Estimated by a model fitted to DFT

{"formula": "NaBr(100) deposited on InGaO3(11-20)", "xc": "ML-estimated r²SCAN+rVV10", "interfacial work of separation [J m⁻²]": 0.92}
{"formula": "CuAl(001) deposited on KMgF3(100)", "xc": "ML-estimated r²SCAN+rVV10", "remark": "this method failed a lab check: work of separation", "interfacial work of separation [J m⁻²]": 0.75}
{"formula": "Fd-3m LuIr2(110) on Immm Ti3B4(001)", "xc": "ML-estimated r²SCAN+rVV10", "interfacial work of separation [J m⁻²]": 4.61}
{"formula": "Pm-3m Sc3InN(110) on F-43m CdTe(110)", "xc": "ML-estimated r²SCAN+rVV10", "remark": "this method failed a lab check: work of separation", "interfacial work of separation [J m⁻²]": 1.83}
{"formula": "LaPd3(110) deposited on InGaP2(112) [zincblende (110)]", "xc": "ML-estimated r²SCAN+rVV10", "remark": "this method failed a lab check: work of separation", "interfacial work of separation [J m⁻²]": 2.37}
{"formula": "Fm-3m CeO2(111) on I4/mmm Sr4As2O(101)", "xc": "ML-estimated r²SCAN+rVV10", "interfacial work of separation [J m⁻²]": 0.81}
{"formula": "Li(110) deposited on RbH(100)", "xc": "ML-estimated r²SCAN+rVV10", "remark": "this method failed a lab check: work of separation", "interfacial work of separation [J m⁻²]": 0.38}
{"formula": "Ni(100) deposited on Hf5Si3(10-10)", "xc": "ML-estimated r²SCAN+rVV10", "interfacial work of separation [J m⁻²]": 4.86}